Nb6Sn6Y in No. 191 by ML-r2SCAN => transverse sound speed 3.18 km/s
MnRu2Ti3 in No. 194 by ML-r2SCAN => elastic constant (C11) 303 GPa
LaSnSbO6 in P312 by ML-r2SCAN => birefringence 0.083
Cl9Fr3Mn2Pb in No. 164 by ML-r2SCAN+U+rVV10 shifted to the HSE06 gap => efficiency of an ideal solar cell 0.5 μm thick by direct absorption 0.0 %
Cu(001) coating on CaTiO3(001) by ML-r2SCAN+rVV10 (remark: this method failed a lab check) => contact angle 118 degrees
Si0.34375Ge0.65625/Si0.09375Ge0.90625 on Ge(110) by ML-HSE06 + SOC => predicted first layer's gap 0.89 eV
As2Lu4Nd2O7Ti2 in No. 6 by ML-r2SCAN => interband ε2 (0.75 eV) 7.2
AuHfSnZn in No. 147 by ML-r2SCAN => longitudinal sound speed 3.73 km/s